Machine-learning estimates, not calculations

ML-r²SCAN+rVV10 gives Fm-3m Pt(111) on R-3 CaPdF6(11-20) (remark: this method failed a lab check: work of separation) a work of separation W$_{sep}$ of 1.13 J m⁻². ML-r²SCAN+rVV10 gives tetragonal TiAl$_3$(101) on a tetragonal CuAl$_2$(110) substrate a work of separation W$_{sep}$ of 2.79 J m⁻². ML-r²SCAN+rVV10 predicts that CuAu-type NbIr(100) on a Cu3Au-type HfIr$_3$(111) substrate has a work of separation W$_{sep}$ of 4.98 J m⁻². ML-r²SCAN+rVV10 predicts that H-phase Ti$_2$AlN(0001) on a hexagonal ZrB$_2$(10$\bar{1}$1) substrate has a work of separation W$_{sep}$ of 4.14 J m⁻². ML-r²SCAN+rVV10 gives Ru(0001) deposited on CuAl2-type W$_2$B(101) (remark: this method has passed no lab check, and failed one on pairs that react) a work of separation W$_{sep}$ of 5.5 J m⁻². ML-r²SCAN+rVV10 gives tetragonal PdHg(101) on a monoclinic NbTe$_2$(20$\bar{1}$) substrate a work of separation W$_{sep}$ of 0.97 J m⁻². ML-r²SCAN+rVV10 gives body-centered cubic Ra(110) on a hexagonal AuSn(10$\bar{1}$1) substrate a work of separation W$_{sep}$ of 1.78 J m⁻². ML-r²SCAN+rVV10 gives hexagonal PtSn(10$\bar{1}$1) on a cubic SnTe(100) substrate (remark: this method failed a lab check: work of separation) a work of separation W$_{sep}$ of 1.6 J m⁻². ML-r²SCAN+rVV10 predicts that cubic NaF(100) on a zinc-blende AgI(110) substrate has a work of separation W$_{sep}$ of 0.19 J m⁻². ML-r²SCAN+rVV10 gives R32 Ni3Se2(01-12) on R32 Ga7Te10(01-12) (remark: this method failed a lab check: work of separation) a work of separation W$_{sep}$ of 0.57 J m⁻². ML-r²SCAN+rVV10 gives cubic HoTl(110) on a tetragonal TiAl$_3$(001) substrate a work of separation W$_{sep}$ of 2.46 J m⁻². ML-r²SCAN+rVV10 gives I4/mcm TiSb2(101) on I-42d AgAlSe2(110) (remark: this method failed a lab check: work of separation) a work of separation W$_{sep}$ of 0.97 J m⁻². ML-r²SCAN+rVV10 predicts that P42/mnm Ti2N(110) on R-3m Pt2Te3(0001) has a work of separation W$_{sep}$ of 2.49 J m⁻². ML-r²SCAN+rVV10 predicts that TaN(10$\bar{1}$0) (P$\bar{6}$m2) on a rutile-type IrO$_2$(101) substrate has a work of separation W$_{sep}$ of 2.04 J m⁻². ML-r²SCAN+rVV10 predicts that cubic YPt$_3$(110) on a NaCl-type PaN(100) substrate has a work of separation W$_{sep}$ of 4.1 J m⁻². ML-r²SCAN+rVV10 gives hexagonal LaGa$_2$(0001) on a cubic HoTl(110) substrate a work of separation W$_{sep}$ of 2.2 J m⁻². ML-r²SCAN+rVV10 predicts that M'-type GdTaO$_4$(010) on an orthorhombic MgTi$_2$O$_5$(001) substrate has a work of separation W$_{sep}$ of 1.19 J m⁻². ML-r²SCAN+rVV10 predicts that cubic LaCd(110) on a face-centered cubic Pd(110) substrate has a work of separation W$_{sep}$ of 4.27 J m⁻². ML-r²SCAN+rVV10 gives Co(0001) deposited on Mo-terminated A15-type Mo$_3$Si(001) (remark: this method has passed no lab check, and failed one on pairs that react) a work of separation W$_{sep}$ of 3.86 J m⁻². ML-r²SCAN+rVV10 gives orthorhombic perovskite NaMgF$_3$(101) on a monoclinic YTaO$_4$(001) substrate a work of separation W$_{sep}$ of 1.63 J m⁻². ML-r²SCAN+rVV10 predicts that cubic RhSi(100) on an orthorhombic ScAlN$_2$(010) [wurtzite (10-10)] substrate (remark: this method failed a lab check: work of separation) has a work of separation W$_{sep}$ of 2.16 J m⁻². ML-r²SCAN+rVV10 gives P63/mmc Ti2AlN(0001) on Im-3m Ta(110) a work of separation W$_{sep}$ of 5.23 J m⁻². ML-r²SCAN+rVV10 predicts that Pmmn Cu3Ge(001) on P63/mmc Mo2GaC(0001) has a work of separation W$_{sep}$ of 4.06 J m⁻². ML-r²SCAN+rVV10 predicts that orthorhombic YCuS$_2$(100) on an orthorhombic In$_4$Se$_3$(010) substrate has a work of separation W$_{sep}$ of 0.49 J m⁻².